Calculated results with some random noise added

Q: What does approximate HSE06 give for the Mg_Si-O_N pair in β-Si3N4 (remark: the host may rearrange around Mg_Si–O_N(-3); the host may rearrange around O_N(-1))?
A: The complex binding energy, Mg_Si(-2) + O_N(-1) → Mg_Si–O_N(-3) is -1.12 eV.